ML-HSE06 on a learned potential's paths predicts that Al migration by the interstitial mechanism in LaY2Al3O9 (P-3) (charge: 3, path: the easiest) has a migration energy ΔE_m of 1.41 eV.

ML-HSE06 on a learned potential's paths gives Ca migration by the vacancy mechanism in CaGeN2 (Pna21) (charge: 2, path: the easiest) a migration energy ΔE_m of 0.76 eV.

ML-HSE06 on a learned potential's paths gives vacancy-mediated Y self-diffusion in pyrochlore yttrium zirconate (ion charge: 3, path: the easiest) a migration energy ΔE_m of 2.34 eV.

ML-r2SCAN on a learned potential's paths gives diffusion of interstitial In in intermetallic K8In11 (No. 167) (path: the easiest) a migration energy ΔE_m of 0.43 eV.

ML-r2SCAN on a learned potential's paths gives vacancy-mediated Mo self-diffusion in ordered W0.5Mo0.5 (No. 187) (path: the easiest) a migration energy ΔE_m of 1.75 eV.

ML-r2SCAN+rVV10 on a learned potential's paths gives Tl migration by the vacancy mechanism in Tl2HgSnTe4 (I-42m) (charge: 2, path: the easiest) a migration energy ΔE_m of 0.84 eV.

ML-r2SCAN on a learned potential's paths predicts that diffusion of interstitial Ag in intermetallic ZrAg3 (No. 194) (path: the easiest) has a migration energy ΔE_m of 0.09 eV.

ML-r2SCAN on a learned potential's paths gives diffusion of interstitial Al in intermetallic Y6Rh7Al16 (No. 225) (path: the easiest) a migration energy ΔE_m of 1.88 eV.

ML-r2SCAN on a learned potential's paths predicts that vacancy-mediated Zn self-diffusion in intermetallic NdCoZn2 (No. 63) (path: the easiest) has a migration energy ΔE_m of 0.73 eV.

ML-r2SCAN on a learned potential's paths gives vacancy-mediated Ca self-diffusion in calcium diazide (Ca(N3)2) (No. 70) (ion charge: 2, path: the easiest) a migration energy ΔE_m of 1.99 eV.

ML-HSE06 on a learned potential's paths gives vacancy-mediated C self-diffusion in C7H9NO2S (No. 1) (ion charge: 2, path: the easiest) a migration energy ΔE_m of 0.93 eV.

ML-r2SCAN+rVV10 on a learned potential's paths predicts that vacancy-mediated Ti self-diffusion in gallium titanium oxide Ga2Ti2O7 (No. 14) (ion charge: 2, path: the easiest) has a migration energy ΔE_m of 1.75 eV.

ML-HSE06 on a learned potential's paths predicts that vacancy-mediated Ra self-diffusion in radium iron niobium oxide Ra2FeNbO6 (No. 14) (ion charge: 2, path: the easiest) has a migration energy ΔE_m of 3.65 eV.

ML-r2SCAN on a learned potential's paths predicts that Mg migration by the vacancy mechanism in Mg3Ta6O11 (P-3m1) (charge: 2, path: the easiest) has a migration energy ΔE_m of 1.31 eV.

ML-HSE06 on a learned potential's paths predicts that Zn migration by the vacancy mechanism in Zn4SeS3 (P-1) (charge: 2, path: the easiest) has a migration energy ΔE_m of 1.09 eV.

ML-HSE06 on a learned potential's paths gives vacancy-mediated S self-diffusion in dysprosium copper tin sulfide Dy3CuSnS7 (No. 173) (ion charge: -2, path: the easiest) a migration energy ΔE_m of 0.80 eV.

ML-HSE06 on a learned potential's paths gives vacancy-mediated O self-diffusion in K2Ba7Ra2GeO12 (No. 9) (ion charge: -2, path: the easiest) a migration energy ΔE_m of 0.68 eV.

ML-r2SCAN on a learned potential's paths predicts that vacancy-mediated O self-diffusion in tin(IV) oxide (SnO2) (No. 136) (ion charge: -2, path: the easiest) has a migration energy ΔE_m of 1.41 eV.

ML-HSE06 on a learned potential's paths gives diffusion of interstitial Sb in Mg24Al15SbN32 (No. 1) (ion charge: 2, path: the easiest) a migration energy ΔE_m of 1.04 eV.

ML-HSE06 on a learned potential's paths gives vacancy-mediated Ag self-diffusion in calcium silver telluride CaAg2Te2 (No. 164) (ion charge: 1, path: the easiest) a migration energy ΔE_m of 0.35 eV.

ML-HSE06 on a learned potential's paths predicts that vacancy-mediated Cu self-diffusion in copper(II) orthovanadate (Cu3V2O8) (No. 64) (ion charge: 2, path: the easiest) has a migration energy ΔE_m of 0.96 eV.

ML-r2SCAN on a learned potential's paths gives vacancy-mediated C self-diffusion in ZrMn2CP (No. 63) (path: the easiest) a migration energy ΔE_m of 2.21 eV.

ML-HSE06 on a learned potential's paths predicts that vacancy-mediated Mg self-diffusion in magnesium arsenide MgAs4 (No. 14) (ion charge: 2, path: the easiest) has a migration energy ΔE_m of 1.47 eV.

ML-HSE06 on a learned potential's paths gives diffusion of interstitial Sn in stannous selenide (SnSe) (No. 62) (ion charge: 2, path: the easiest) a migration energy ΔE_m of 0.23 eV.

ML-HSE06 on a learned potential's paths predicts that Bi migration by the interstitial mechanism in CoTcBi6S6O6 (P4/nmm) (charge: 3, path: the easiest) has a migration energy ΔE_m of 0.85 eV.

ML-HSE06 on a learned potential's paths predicts that vacancy-mediated C self-diffusion in C12H16N2O6S2 (No. 14) (ion charge: 2, path: the easiest) has a migration energy ΔE_m of 1.02 eV.

ML-r2SCAN on a learned potential's paths gives vacancy-mediated Pa self-diffusion in lead protactinium oxide PbPa2O6 (No. 181) (ion charge: 3, path: the easiest) a migration energy ΔE_m of 2.89 eV.

ML-r2SCAN on a learned potential's paths predicts that vacancy-mediated Si self-diffusion in lanthanum manganese silicide LaMnSi2 (No. 63) (path: the easiest) has a migration energy ΔE_m of 0.99 eV.

ML-HSE06 on a learned potential's paths predicts that vacancy-mediated Y self-diffusion in yttrium magnesium copper phosphide YMgCuP2 (No. 156) (ion charge: 2, path: the easiest) has a migration energy ΔE_m of 1.98 eV.

ML-r2SCAN on a learned potential's paths gives In migration by the vacancy mechanism in In3Al2 (P4132) (path: the easiest) a migration energy ΔE_m of 0.26 eV.

ML-r2SCAN on a learned potential's paths predicts that diffusion of interstitial Ag in Ag2CdGeSe4 (No. 31) (ion charge: 1, path: the easiest) has a migration energy ΔE_m of 0.21 eV.

ML-HSE06 on a learned potential's paths predicts that vacancy-mediated Cu self-diffusion in CuGa4As4Se (No. 8) (ion charge: 2, path: the easiest) has a migration energy ΔE_m of 1.11 eV.